| formula | space group | functional | remark | result |
|---|---|---|---|---|
| Ge₀.₂₈₁₂₅Si₀.₇₁₈₇₅/Ge₀.₀₉₃₇₅Si₀.₉₀₆₂₅ heterostructure on Ge(001) | - | ML-HSE06 with spin–orbit coupling | this method failed a lab check | conduction band discontinuity ΔEc (positive if higher in Si₀.₉₀₆₂₅Ge₀.₀₉₃₇₅) -0.2 eV |
| K₄Cd₄In₂Bi₅C | P4mm, no. 99 | ML-r²SCAN+rVV10 | - | rigidity modulus 13 GPa |